Machine-learning estimates for materials that may not exist:

the interface between CuAu(101) and TaSi2(10−11) was studied in ML-r²SCAN+rVV10 (remark: this method failed a lab check), where its work of separation W_sep equals 2.8 J m⁻². Within ML-r²SCAN, a neutral V_S center in S2 Sc9 [No. 36] (sulfur chemical potential at its upper limit) is found to have a defect formation energy of 4.8 eV.